Surrogate-model predictions

## fcc Al(100) deposited on orthorhombic BaPd(010)
surrogate r2SCAN+rVV10 results
W_sep: 1.3 J m⁻²

## tetragonal FeNi(001) deposited on CsCl-type TbZn(110)
surrogate r2SCAN+rVV10 results
W_sep: 3.2 J m⁻²

## Fd-3m Ca2Nb2O7(110) on F-43m GaP(110)
surrogate r2SCAN+rVV10 results
W_sep: 0.8 J m⁻²

## cubic Fe(110) deposited on orthorhombic CuSbS2(100)
surrogate r2SCAN+rVV10 results
remark: this method failed a lab check: work of separation
W_sep: 2.6 J m⁻²

## cubic NdSe(100) deposited on cubic Co2MnGa(110)
surrogate r2SCAN+rVV10 results
W_sep: 2.1 J m⁻²

## P63/mmc MnAs(10-11) on I4/m Nb5Se4(110)
surrogate r2SCAN+rVV10 results
W_sep: 1.4 J m⁻²

## tetragonal HfSiS(001) deposited on spinel MgIn2S4(100)
surrogate r2SCAN+rVV10 results
remark: this method failed a lab check: work of separation
W_sep: 0.3 J m⁻²

## Sc(0001)/anti-CdI2-type Nb2C(01−12) interface
surrogate r2SCAN+rVV10 results
remark: this method has passed no lab check, and failed one on pairs that react
W_sep: 3.3 J m⁻²

## body-centered tetragonal In(101) deposited on cubic HoTl(100)
surrogate r2SCAN+rVV10 results
W_sep: 2.1 J m⁻²

## monoclinic TaSb2(10-1) deposited on monoclinic Pt3Si(11-1)
surrogate r2SCAN+rVV10 results
W_sep: 2 J m⁻²

## L10 NbIr(110) deposited on tetragonal Pb2ZrTiO6(110) [perovskite (100)]
surrogate r2SCAN+rVV10 results
remark: this method failed a lab check: work of separation
W_sep: 2.9 J m⁻²

## hexagonal Zn(0001) deposited on orthorhombic InS(100)
surrogate r2SCAN+rVV10 results
remark: this method failed a lab check: work of separation
W_sep: 0.3 J m⁻²